Estimated by a model fitted to DFT

{"formula": "monoclinic HfO2", "case": "migration of the N interstitial, triply positive", "xc": "estimated HSE06", "migration barrier [eV]": 1.97}
{"formula": "SiC", "sg": "P63mc", "case": "Ni migration by the interstitial mechanism, 4H, charge +2", "xc": "estimated HSE06", "migration barrier [eV]": 2.33}
{"formula": "ZrO2", "sg": "P21/c", "case": "Cd migration by the interstitial mechanism, monoclinic, charge 0", "xc": "ML-r²SCAN", "migration barrier [eV]": 2.09}
{"formula": "SiO2", "sg": "P3221", "case": "Te migration by the vacancy mechanism, α-quartz, on O's site, paired with a vacancy of O, charge +2", "xc": "ML-predicted r²SCAN", "migration barrier [eV]": 4.12}
{"formula": "rhombohedral LaAlO3", "case": "migration of the Sb interstitial, net charge +5", "xc": "ML-predicted HSE06", "migration barrier [eV]": 2.94}
{"formula": "fcc Pt", "case": "migration of the He interstitial", "xc": "estimated r²SCAN", "migration barrier [eV]": 0.64}
{"formula": "zinc-blende CdTe", "case": "migration of the Hf interstitial, triply positive", "xc": "ML-estimated HSE06", "migration barrier [eV]": 1.24}
{"formula": "Al2O3", "sg": "R-3c", "case": "Ba migration by the interstitial mechanism, corundum, charge +2", "xc": "ML-estimated HSE06", "migration barrier [eV]": 3.32}
{"formula": "α-quartz GeO2", "case": "migration of the Fe interstitial, singly positive", "xc": "ML-r²SCAN", "migration barrier [eV]": 0.15}
{"formula": "diamond-cubic Ge", "case": "diffusion of the Mg_{Ge}-V_{Ge} complex, singly negative", "xc": "ML-r²SCAN", "migration barrier [eV]": 1.11}
{"formula": "diamond-cubic Si", "case": "diffusion of the As_{Si}-V_{Si} complex, singly positive", "xc": "surrogate r²SCAN", "migration barrier [eV]": 1.07}
{"formula": "rhombohedral LiTaO3", "case": "migration of the Ru interstitial, net charge 0", "xc": "surrogate HSE06", "migration barrier [eV]": 1.28}
{"formula": "GaAs", "sg": "F-43m", "case": "O migration by the interstitial mechanism, zinc-blende, charge 0", "xc": "ML-predicted HSE06", "migration barrier [eV]": 2.07}
{"formula": "bulk 2H-WS2", "case": "migration of the Cl interstitial, singly positive", "xc": "ML-HSE06", "migration barrier [eV]": 0.66}
{"formula": "In2O3", "sg": "Ia-3", "case": "C migration by the interstitial mechanism, bixbyite, charge 0", "xc": "ML-r²SCAN", "migration barrier [eV]": 2.07}
{"formula": "HfSiO4", "sg": "I41/amd", "case": "Sc migration by the interstitial mechanism, zircon-type, charge +3", "xc": "estimated r²SCAN", "migration barrier [eV]": 0.83}
{"formula": "MoS2", "sg": "P63/mmc", "case": "Cu migration by the interstitial mechanism, bulk 2H, charge 0", "xc": "surrogate r²SCAN", "migration barrier [eV]": 0.59}
{"formula": "rock-salt MgO", "case": "migration of the Nb interstitial, net charge +5", "xc": "ML-r²SCAN", "migration barrier [eV]": 3.14}
{"formula": "wurtzite AlN", "case": "migration of the Sb interstitial, net charge +5", "xc": "ML-r²SCAN", "migration barrier [eV]": 3.25}
{"formula": "ZnS", "sg": "F-43m", "case": "Ta migration by the interstitial mechanism, zinc-blende, charge +3", "xc": "ML-predicted HSE06", "migration barrier [eV]": 1.38}
{"formula": "Y2O3", "sg": "Ia-3", "case": "Cl migration by the interstitial mechanism, bixbyite, charge +1", "xc": "ML-r²SCAN", "migration barrier [eV]": 1.61}
{"formula": "β-Ga2O3", "case": "migration of the Pt interstitial, singly positive", "xc": "estimated r²SCAN", "migration barrier [eV]": 0.54}
{"formula": "zinc-blende ZnTe", "case": "migration of the C interstitial, net charge 0", "xc": "estimated r²SCAN", "migration barrier [eV]": 0.61}
{"formula": "zinc-blende ZnSe", "case": "migration of the Ga interstitial, singly positive", "xc": "surrogate r²SCAN", "migration barrier [eV]": 0.91}